1. Sr6Te4PbSe4S2 in R32: ML-HSE06 estimated band gap 1.57 eV
2. Ca3VO5 in P-42c: ML-r2SCAN+U mean electron mass 6.8 m_e
3. Bi2CuTaO6 in P21/c: ML-r²SCAN mean electron mass 0.69 m_e
4. RhPtCu6 in P4/mmm: ML-r²SCAN estimated band gap 0.00 eV
5. amorphous 51.5Ta2O5-48.5SiO2 (mol%): ML-r²SCAN (remark: a learned potential made the glass) estimated gap with tail states 3.81 eV
6. C14H12CdN4O5S2 in C2/c: ML-r2SCAN+rVV10 bulk modulus 18.8 GPa
7. a-Si87H9O4 (2.123 g/cc): ML-r2SCAN+rVV10 (remark: a learned potential made the glass) Young's modulus 94 GPa
8. BaCu2Te2 in Pnma: ML-r2SCAN and r2SCAN+rVV10 static permittivity 16.2
9. RbNaV2O6 in R3m: ML-r²SCAN energy of formation -2.48 eV/atom
10. Bi8SnGe5O24 in Cc: ML-HSE06 estimated band gap 4.41 eV
11. IrSn2/AlP (001) Schottky contact: ML-r2SCAN with HSE06 band edges (remark: this method failed a lab check) electron barrier 0.84 eV
12. cubic TiW (100) [bcc (100)] contact on tetragonal AlGaAs2 (100) [zincblende (110)]: ML-r2SCAN+rVV10 with HSE06 band edges (remark: this method failed a lab check) electron barrier 0.89 eV